Calculated results with some random noise added

approximate HSE06 hybrid DFT gives a nearest-neighbor Sc_Hf–Ta_Hf pair in monoclinic HfO2 a binding energy of the complex for (Sc_Hf–Ta_Hf) (q = 0) formed from Sc_Hf (q = -1) + Ta_Hf (q = +1) (isolated defects minus complex) of 0.43 eV.

approximate HSE06 hybrid DFT gives a nearest-neighbor Al_Zr–Mg_Hf pair in ordered Hf0.5Zr0.5O2 [Pc, no. 7] (an ordered alloy) (remark: the host may rearrange around Al_Zr–Mg_Hf(0); Al_Zr–Mg_Hf can rearrange into a lower defect; the host may rearrange around Mg_Hf(0)) a binding energy of the complex for (Al_Zr–Mg_Hf) (q = 0) formed from Al_Zr (q = 0) + Mg_Hf (q = 0) (isolated defects minus complex) of 1.36 eV.

approximate HSE06 hybrid DFT gives interstitial Mn diffusion in gallium oxide (Ga2O3) [C2/m, no. 12] (β-phase, 2+ charge state, unpaired electrons: 5) a migration barrier along [0 1 0] of 0.89 eV.

approximate HSE06 hybrid DFT gives a nearest-neighbor Nb_Ti–Y_Ti pair in anatase TiO2 [I4_1/amd, no. 141] a binding energy of the complex for (Nb_Ti–Y_Ti) (q = +1) formed from Nb_Ti (q = +1) + Y_Ti (q = 0) (isolated defects minus complex) of 0 eV.